Crystal	Symmetry	System	Functional	E_vac − EF [eV]
trigonal Pd4Fe3Zn2	P-3m1	(01-12) surface	ML-DFT (r2SCAN)	4.57
tetragonal La9Y3Hg8	P4/mbm	(110) surface	ML-DFT (r2SCAN)	3.05